Q: What does ML-r²SCAN with HSE06 band edges give for V on Te's site in Ta3Ag2TeS2O13F3 (P21/c) (remark: further charges may be stable)?
A: The transition level above valence band (0/-1) is 2.30 eV.

Task: estimate the ML-r²SCAN with HSE06 band edges result for a phosphorus monovacancy in ordered ZnSi0.5Ge0.5P2 (#31) (remark: further charges may be stable).
Answer: transition level above valence band (0/-1) 0.92 eV

Task: estimate the ML-HSE06 result for Ga on Sn's site in Sr2SnO4 (Ama2) (remark: further charges may be stable).
Answer: transition level above valence band (0/-1) 1.07 eV

Task: estimate the ML-HSE06 result for a manganese atom occupying a molybdenum lattice site in NdMoO4Br (#2) (remark: further charges may be stable; 4f levels left out).
Answer: transition level above valence band (0/-1) 0.69 eV

Q: What does ML-r²SCAN with HSE06 band edges give for a copper atom occupying a tin lattice site in Al2Sn(BO3)2F2 (#141) (remark: further charges may be stable)?
A: The transition level above valence band (0/-1) is 2.58 eV.

Q: What does ML-DD-RSH-CAM give for a silver monovacancy in Ag2SnTeO2 (#36) (remark: further charges may be stable)?
A: The transition level above valence band (0/-1) is 0.20 eV.

Task: estimate the ML-HSE06 result for a nitrogen atom occupying an oxygen lattice site in MgNiSnO4 (#91) (remark: further charges may be stable).
Answer: transition level above valence band (0/-1) 1.96 eV

Q: What does ML-DD-RSH-CAM give for a copper monovacancy in CuGa2AsTe2 (#119) (remark: further charges may be stable)?
A: The transition level above valence band (0/-1) is 0.01 eV.

Q: What does ML-r²SCAN with HSE06 band edges give for a molybdenum atom occupying a vanadium lattice site in AlVO4 (aluminium vanadate) (#2) (remark: further charges may be stable)?
A: The transition level above valence band (0/-1) is 4.77 eV.

Q: What does ML-r²SCAN with HSE06 band edges give for a chromium atom occupying a magnesium lattice site in MgAu2F8 (#14) (remark: further charges may be stable)?
A: The transition level above valence band (0/-1) is 4.32 eV.

Task: estimate the ML-HSE06 result for a tellurium-on-barium antisite defect in BaLaAgTeSe2 (#63) (remark: further charges may be stable).
Answer: transition level above valence band (0/-1) 1.18 eV

Task: estimate the ML-r²SCAN with HSE06 band edges result for a silicon atom occupying a boron lattice site in Ba2Ca(BO3)2 (#12) (remark: further charges may be stable).
Answer: transition level above valence band (0/-1) 3.88 eV

Q: What does ML-r²SCAN with HSE06 band edges give for In on F's site in ZnPtF6 (R-3) (remark: further charges may be stable)?
A: The transition level above valence band (0/-1) is 3.54 eV.

Q: What does ML-r²SCAN+rVV10 with HSE06 band edges give for a carbon atom occupying a phosphorus lattice site in Ba2CaIn2P4 (#4) (remark: further charges may be stable)?
A: The transition level above valence band (0/-1) is 0.28 eV.

Q: What does ML-DD-RSH-CAM give for a niobium-on-zirconium antisite defect in ZnZrNb2O8 (#3) (remark: further charges may be stable)?
A: The transition level above valence band (0/-1) is 4.84 eV.

Q: What does ML-r²SCAN+rVV10 with HSE06 band edges give for a hydrogen atom occupying a selenium lattice site in ε-gallium(II) selenide (remark: further charges may be stable)?
A: The transition level above valence band (0/-1) is 0.41 eV.

Task: estimate the ML-r²SCAN with HSE06 band edges result for a carbon atom occupying an arsenic lattice site in SrGa2As2 (#10) (remark: further charges may be stable).
Answer: transition level above valence band (0/-1) 0.00 eV

Q: What does ML-r²SCAN with HSE06 band edges give for an indium-on-nitrogen antisite defect in Mg2InVN4 (#31) (remark: further charges may be stable)?
A: The transition level above valence band (0/-1) is 2.84 eV.

Task: estimate the ML-HSE06 result for a fluorine monovacancy in CsAl2I6F (#205) (remark: further charges may be stable).
Answer: transition level above valence band (0/-1) 3.08 eV

Q: What does ML-HSE06 give for interstitial Mg in Mg3P2 (P-3m1) (remark: further charges may be stable)?
A: The transition level above valence band (0/-1) is 2.06 eV.

Q: What does ML-HSE06 give for a nitrogen atom occupying an oxygen lattice site in Sr2In2O5 (#12) (remark: further charges may be stable)?
A: The transition level above valence band (0/-1) is 1.53 eV.

Q: What does ML-DD-RSH-CAM give for an arsenic atom occupying a selenium lattice site in ordered CuAlSe1.5S0.5 (#5) (remark: further charges may be stable)?
A: The transition level above valence band (0/-1) is 1.37 eV.

Task: estimate the ML-DD-RSH-CAM result for a zinc-on-beryllium antisite defect in MgZn2Be2Te5 (#115) (remark: further charges may be stable).
Answer: transition level above valence band (0/-1) 2.48 eV

Task: estimate the ML-DD-RSH-CAM result for an antimony atom occupying a tellurium lattice site in InTe (indium monotelluride) (#166) (remark: further charges may be stable).
Answer: transition level above valence band (0/-1) 0.03 eV